Estimated by a model fitted to DFT

- bulk 2H-tungsten(IV) selenide, Moᵢ diffusion, 2+ charge state: ML-DFT-r2SCAN migration barrier 1.3 eV
- TiO2 in P42/mnm, Mn migration by the interstitial mechanism, rutile, charge +3: ML-estimated DFT-HSE06 migration barrier 0.98 eV